According to ML-HSE06, Sr6YGa(BO3)6 in R-3 has a predicted VBM–CBM gap of 6.61 eV.

At the ML-GW (G₀W₀@r²SCAN) level, Cd3BeSe4 in P2 shows a predicted VBM–CBM gap of 2.39 eV.

At the ML-G0W0 with spin-orbit coupling level, RbAuO3 in C2/c shows a predicted VBM–CBM gap of 3.90 eV.

According to ML-HSE06, Te2O in P63/mmc has a predicted VBM–CBM gap of 0.16 eV.

According to ML-HSE06, Ga2NpCl6 in P21/c has a predicted VBM–CBM gap of 2.54 eV.

According to ML-HSE06, K2PbOTe in I-42d has a predicted VBM–CBM gap of 2.29 eV.

At the ML-HSE06 level, CuRuO3 in P2/m shows a predicted VBM–CBM gap of 0.67 eV.

According to ML-HSE06, CuIrTe4 in P2/m has a predicted VBM–CBM gap of 0.00 eV.